{"compound": "Sr(OH)2 homobilayer", "method": "ML-r2SCAN+rVV10", "remark": "this method failed a lab check", "work of adhesion [J/m2]": 0.477}
{"compound": "RbLu(SeO4)2", "space_group": "No. 147", "method": "ML-DFT (r2SCAN)", "estimated energy gap [eV]": 4.83}